Surrogate-model predictions

ML-HSE06 run on wurtzite gallium nitride, Nb_i migration, charge state 0 finished: migration barrier = 1.74 eV
estimated r2SCAN run on zinc-blende gallium antimonide, vacancy-assisted diffusion of substitutional Ta on Ga sites, charge state 0 finished: migration barrier = 1.93 eV
estimated r2SCAN run on rock-salt magnesium oxide, Pt_i migration, charge state 0 finished: migration barrier = 0.75 eV
ML-predicted r2SCAN run on bulk 2H-tungsten diselenide, Pd_i migration, charge state +2 finished: migration barrier = 1.14 eV
ML-estimated r2SCAN run on GaP [F-43m], As migration by the interstitial mechanism, zinc-blende, charge -1 finished: migration barrier = 0.82 eV
estimated r2SCAN run on AlN [P63mc], Mn migration by the interstitial mechanism, wurtzite, charge +2 finished: migration barrier = 1.96 eV
ML-predicted r2SCAN run on bcc molybdenum, vacancy-assisted diffusion of substitutional La on Mo sites finished: migration barrier = 1.75 eV
estimated r2SCAN run on 3C-silicon carbide, Hf_i migration, charge state +2 finished: migration barrier = 1.78 eV
ML-predicted r2SCAN run on hcp titanium, vacancy-assisted diffusion of substitutional B on Ti sites finished: migration barrier = 1.1 eV
ML-HSE06 run on monoclinic hafnia, Br_i migration, charge state +3 finished: migration barrier = 2.47 eV
ML-r2SCAN run on rhombohedral yttrium oxyfluoride, P_i migration, charge state +3 finished: migration barrier = 1.55 eV
ML-estimated HSE06 run on rhombohedral LAO, B_i migration, charge state -1 finished: migration barrier = 1.91 eV